# Properties predicted by machine learning for possibly hypothetical materials

[ML-r²SCAN+rVV10] ZrO2(110) (Fm-3m)/TiN(100) (Fm-3m) (remark: this method failed a lab check): work of separation = 1.6 J/m²
[ML-r²SCAN+rVV10] MoO2(10-1) (P21/c)/OsAl2(101) (I4/mmm) (remark: this method failed a lab check): work of separation = 2.5 J/m²
[ML-r²SCAN+rVV10] CoAl(110) (Pm-3m)/LaCuOSe(102) (P4/nmm) (remark: this method failed a lab check): work of separation = 1.5 J/m²
[ML-r²SCAN+rVV10] NaBr(100) (Fm-3m)/ThOTe(001) (P4/nmm) (remark: this method failed a lab check): work of separation = 0.3 J/m²
[ML-r²SCAN+rVV10] YNi2(111) (Fd-3m)/RbDyO2(0001) (R-3m) (remark: this method failed a lab check): work of separation = 0.3 J/m²
[ML-r²SCAN+rVV10] NiSb2(101) (Pnnm)/MoSi2(101) (I4/mmm) (remark: this method failed a lab check): work of separation = 1.9 J/m²
[ML-r²SCAN+rVV10] ScAl3(100) (Pm-3m)/ZnO2H2(101) (P212121) (remark: this method failed a lab check): work of separation = 1.5 J/m²
[ML-r²SCAN+rVV10] C(110) (Fd-3m)/Pd3S(110) (Cmcm) (remark: this method failed a lab check): work of separation = 3.3 J/m²
[ML-r²SCAN+rVV10] Ca3WO6(10-1) (P21/c)/Pd(100) (Fm-3m) (remark: this method failed a lab check): work of separation = 1.7 J/m²
[ML-r²SCAN+rVV10] IrO2(100) (P42/mnm)/BN(0001) (P63/mmc) (remark: this method failed a lab check): work of separation = 0.4 J/m²
[ML-r²SCAN+rVV10] Fm-3m TiC(100) on Fm-3m Ir(111) (remark: this method failed a lab check): work of separation = 3.7 J/m²
[ML-r²SCAN+rVV10] YSi2(10-10) (P6/mmm)/NbIr(110) (P4/mmm) (remark: this method failed a lab check): work of separation = 4.3 J/m²
[ML-r²SCAN+rVV10] TiS2(0001) (P-3m1)/Ge(110) (Fd-3m), lattice match 4 (remark: this method failed a lab check): work of separation = 0.7 J/m²
[ML-r²SCAN+rVV10] MoSe2(0001) (P63/mmc)/VB(010) (Cmcm) (remark: this method failed a lab check): work of separation = 1.7 J/m²
[ML-r²SCAN+rVV10] KTaO3(100) (Pm-3m)/MgO(100) (Fm-3m) (remark: this method failed a lab check): work of separation = 0.5 J/m²
[ML-r²SCAN+rVV10] I4/mmm In(101) on P63/m Nb3S4(10-10) (remark: this method failed a lab check): work of separation = 1.3 J/m²
[ML-r²SCAN+rVV10] LaS(100) (Fm-3m)/GeTe(11-20) (R3m) (remark: this method failed a lab check): work of separation = 1.2 J/m²
[ML-r²SCAN+rVV10] GeS(001) (Pnma)/SiC(110) (F-43m) (remark: this method failed a lab check): work of separation = 1.5 J/m²
[ML-r²SCAN+rVV10] As(0001) (R-3m)/TaO2(100) (P42/mnm) (remark: this method failed a lab check): work of separation = 0.3 J/m²
[ML-r²SCAN+rVV10] Pt(111) (Fm-3m)/YZn(110) (Pm-3m) (remark: this method failed a lab check): work of separation = 4.5 J/m²
[ML-r²SCAN+rVV10] Cmcm ZrGe2(010) on Pnma Ca3SiO(001) (remark: this method failed a lab check): work of separation = 1.6 J/m²
[ML-r²SCAN+rVV10] Pnma NiGe(011) on R-3m GeSb2Te4(0001) (remark: this method failed a lab check): work of separation = 0.7 J/m²
[ML-r²SCAN+rVV10] P-3m1 Sb2Te(0001) on R-3m Ca2PI(0001) (remark: this method failed a lab check): work of separation = 0.2 J/m²
[ML-r²SCAN+rVV10] R-3m CuRhO2(10-11) on Pnnm Pd2B(110), fit 2 (remark: this method failed a lab check): work of separation = 2.4 J/m²